Predictions of a model fitted to DFT

Crystal  Space group  Theory  Predicted energy band gap [eV]
tetragonal OsAlO$_{4}$  I4$_{1}$md, no. 109  ML-HSE06  1.50
Be(GaO3)2·4H2O  I-42d  ML-HSE06  6.12
orthorhombic PbSn$_{3}$Cl$_{16}$  Pccn, no. 56  ML-HSE06  2.81
CuGa3P2Se2  C2  ML-HSE06  1.67
hexagonal ZnRbSe  P6$_{3}$/mmc, no. 194  ML-HSE06  1.44
trigonal InLaN$_{2}$  P3m1, no. 156  ML-HSE06  1.81
potassium lithium calcium fluoride KLiCaF4  P21/m  ML-HSE06  8.98
BaNaAg2Se3  Cm  ML-HSE06  0.00